- rhombohedral ordered Mg0.5Zn0.5Te (No. 160): ML-r2SCAN shifted to the HSE06 gap + spin-orbit coupling optical birefringence (λ → ∞) 0.020
- monoclinic RbH2PO3Se (No. 8): ML-r2SCAN+U shifted to the HSE06 gap optical birefringence (λ → ∞) 0.14
- Rb2Ba3Cu2Cr2S10 (C2/m): ML-r2SCAN+rVV10 shifted to the HSE06 gap optical birefringence (λ → ∞) 0.4
- monoclinic HgCuCrRb4Se5 (No. 12): ML-r2SCAN+rVV10 shifted to the HSE06 gap optical birefringence (λ → ∞) 0.4
- orthorhombic InNaCs2Sb2 (No. 72): ML-r2SCAN shifted to the HSE06 gap + spin-orbit coupling optical birefringence (λ → ∞) 0.24
- orthorhombic SnBaS3 (No. 62): ML-r2SCAN shifted to the HSE06 gap optical birefringence (λ → ∞) 0.09
- rhombohedral NpRbS2 (No. 166): ML-r2SCAN+rVV10 shifted to the HSE06 gap optical birefringence (λ → ∞) 0.5
- Li3Mg2FeO6 (P-1): ML-r2SCAN+U shifted to the HSE06 gap optical birefringence (λ → ∞) 0.11
- hexagonal Sc2ZrO5 (No. 193): ML-r2SCAN shifted to the HSE06 gap optical birefringence (λ → ∞) 0.04
- NdTm3MoS8 (Pmm2): ML-r2SCAN shifted to the HSE06 gap optical birefringence (λ → ∞) 0.23
- tetragonal Bi2SmO4Cl (No. 123): ML-r2SCAN shifted to the HSE06 gap optical birefringence (λ → ∞) 0.09
- Rb2LiCrH6 (P-3m1): ML-r2SCAN shifted to the HSE06 gap optical birefringence (λ → ∞) 0.021
- monoclinic B14H9PbN3F6 (No. 14): ML-r2SCAN+rVV10 shifted to the HSE06 gap optical birefringence (λ → ∞) 0.06
- monoclinic NbTaLi2P6O21 (No. 15): ML-r2SCAN shifted to the HSE06 gap optical birefringence (λ → ∞) 0.04
- monoclinic Ba5O3F7 (No. 5): ML-r2SCAN+U shifted to the HSE06 gap optical birefringence (λ → ∞) 0.05
- Cu2MgSiS4 (Pmn21): ML-r2SCAN shifted to the HSE06 gap optical birefringence (λ → ∞) 0.07